## PbLu$_{2}$S$_{4}$ [#62]
ML-G0W0 with spin-orbit coupling results
estimated band gap: 3.06 eV

## NbSb$_{3}$O$_{10}$ [#1]
ML-HSE06 results
estimated band gap: 3.36 eV

## BaLaMgNbO$_{6}$ [#216]
ML-G0W0 with spin-orbit coupling results
estimated band gap: 5.16 eV

## Cs3CuTeS9 [Cmce]
ML-HSE06 results
estimated band gap: 2.32 eV